Estimates, from a fitted model

For each compound: ML-estimated bandgap [eV]; ML-estimated volume per atom [Å^3]; ML-estimated optical dielectric constant; ML-estimated compression modulus [GPa]; ML-estimated enthalpy of formation [eV/at.]
SiBi0.86Sb0.14Te3 0.32 32.4 16.9 30.8 -0.20
RuIr2SrO6 0.40 11.74 10.4 194 -1.42
Na2NiTe2 0.78 25.9 7.3 26.5 -0.67
AlBiOF4 4.6 12.72 2.84 61 -2.98
Sr2Sn0.8Mn0.2O4 2.7 14.24 3.91 130 -2.74
CuZrKP3 0.70 20.8 10.4 55 -0.76
Ga2Sr3Ge3O12 4.7 12.76 3.25 124 -2.58
C2/c Li0.2Tl1.8In2SeS3 2.2 26.2 6.9 28.6 -0.65
Sr0.98Ba0.02Fe2V2O8 1.6 12.79 4.60 77 -2.38
SrAsSe2F 1.7 23.6 7.1 32.1 -1.73
Fe2Te4SeO14 2.4 14.19 4.65 56 -1.24
Al0.91Ga0.09N 5.7 10.55 4.22 206 -1.56
C2/c As0.3H14C12N0.7O2 2.7 9.70 2.97 9.2 -0.11
SbSeS 1.4 25.4 12.2 27.4 -0.24
In1.76Ga0.24CuS3.5 1.6 21.6 6.9 63 -0.67
Nb3NaBa2O10 3.4 14.16 4.44 106 -3.03
Ba1.264Sr0.5H2.529F 3.3 17.33 3.51 36.5 -1.61
SmRbTe2 2.2 38.0 6.0 28.3 -1.60
Ga1.7Sb0.3Te0.015 0.69 22.4 21.1 52 -0.07
Ge0.64Sn0.36Te 0.51 28.9 30.2 33.9 -0.26
As2Se0.54S2.46 2.2 24.2 7.3 14.3 -0.18
Pt2ZrK4Cl16 2.1 26.9 3.15 14.3 -1.54
C2/m Mg2As0.5Ta1.5O7 4.7 12.24 3.48 141 -2.88
Ba1.6934Ca0.0706H2.529I 3.1 24.2 4.34 25.8 -1.10